Approximate values from a learned model for real and hypothetical materials:

Co8VReOs2B12 (Pmmm) by ML-PBEsol → magnetic moment 0.000 μB per atom
Pt2Ga3 (#164) by ML-r²SCAN → longitudinal sound speed 4.17 km/s
NaYP2O7 (sodium yttrium pyrophosphate) (#14) by ML-r2SCAN shifted to the HSE06 gap → Abbe number 73
Ba2La2ZnRu2Au (#166) by ML-r²SCAN → resistivity times mean free path 23.5 ×10⁻¹⁶ Ω m²
Sr5CaS6 (C2/m) by ML-r2SCAN+rVV10 → estimated least direct gap slope with log volume 1.86 eV
Ba2PbF6 (#2) by ML-r²SCAN → ionic permittivity 11.4
glassy GeSeS (atomic ratio Ge:Se:S = 7:82:11) by ML-r2SCAN+rVV10 (remark: a learned potential made the glass) → mean coordination 2.1
NaTi12Ag6SbO30 (#12) by ML-r2SCAN with spin–orbit coupling → valence spin splitting coefficient α 0.0000 eV Å
Ca6Bi2SnP (#14) by ML-r2SCAN+rVV10 → gap slope with pressure 14 meV/GPa
KRb2F3 (#71) by ML-r²SCAN → electron density of states mass 0.51 m_e
BeSe (beryllium selenide) (#186), (21-30) slab by ML-r²SCAN → estimated gap at face 3.36 eV
Cu2ZnGeTe3Se (Pnma) by ML-r2SCAN+rVV10 → elastic constant (C13) 43 GPa
CaZr3Si2Ag2 (P21/m) by ML-r²SCAN → volume 20.7 Å³ per atom
SnScCuSe2S (#63) by ML-r²SCAN → electron mass (along c) 1.11 m_e
Sn2CF6 (#2) by ML-r²SCAN → vibrational free energy (1000 K) -323 meV/atom
ScZr2SbB5 (R-3m) by ML-r²SCAN → cohesive energy 6.27 eV/atom